Values estimated by a neural network for materials that may not exist (not simulated directly).

| Compound | Space group | Functional | Static dielectric constant |
|---|---|---|---|
| CdMnTi2O6 | R3 | ML-r2SCAN, with HSE06's ε∞ | 23 |
| monoclinic Rb10 S31 Sb7 Si7 Sn1 | P2$_1$/m | ML-r2SCAN and r2SCAN+rVV10 | 12 |
| tetragonal zinc gallium telluride (ZnGa$_2$Te$_4$) | I$\bar{4}$2m | ML-r2SCAN+rVV10 and PBEsol | 13 |
| trigonal cesium sodium scandium iodide (Cs$_2$NaScI$_6$) | P$\bar{3}$m1 | ML-r2SCAN and r2SCAN+rVV10 | 7 |
| columbite CaNb$_2$O$_6$ | - | ML-PBEsol+U | 19 |
| Y8ThMn3Zn3CdO24 | C2/m | ML-r2SCAN+U and HSE06 | 21 |
| KN3Se2 | P-3m1 | ML-r2SCAN and r2SCAN+rVV10 | 8 |
| Cr3VO6 | R3 | ML-r2SCAN+U, with HSE06's ε∞ | 12 |
| cubic copper gallium oxide (CuGa$_2$O$_4$) | Fd$\bar{3}$m | ML-r2SCAN meta-GGA | 15 |
| AuBr3 | P21/c | ML-r2SCAN and r2SCAN+rVV10 | 7 |
| cubic Cl12 H24 Mn1 N8 Nb6 S14 | Fm$\bar{3}$m | ML-r2SCAN+rVV10 and HSE06 | 7 |
| LaGaWO6 | P-31c | ML-r2SCAN meta-GGA | 32 |
| monoclinic Ba1 K3 S9 Sr2 Y3 | P2$_1$/c | ML-r2SCAN meta-GGA | 12 |
| orthorhombic bismuth gallium oxide (BiGaO$_3$) | Pnma | ML-r2SCAN meta-GGA | 73 |
| orthorhombic zinc strontium tantalum oxide (ZnSrTa$_2$O$_7$) | Immm | ML-r2SCAN meta-GGA | 70 |
| LiLuW2O8 | P2/c | ML-r2SCAN meta-GGA | 16 |
| tetragonal Bi2 Br1 O4 Tb1 | P4/mmm | ML-r2SCAN meta-GGA | 24 |
| rhombohedral sodium tantalum niobium oxide (Na$_4$TaNb$_3$O$_{12}$) | R3 | ML-r2SCAN meta-GGA | 39 |
| Ba8Si12P2O29 | C2/c | ML-r2SCAN meta-GGA | 9 |
| CuFeO(PO4) | Pnma | ML-r2SCAN+U and HSE06 | 10 |
| hexagonal K1 O2 S1 | P6$_3$/mmc | ML-r2SCANh | 5.6 |
| Rb2WS4 | Pnma | ML-r2SCAN and r2SCAN+rVV10 | 7 |
| orthorhombic Al1 O4 Sb1 | C222$_1$ | ML-r2SCAN meta-GGA | 8 |
| monoclinic Al1 Bi1 Nd2 O6 | C2 | ML-PBE0 | 26 |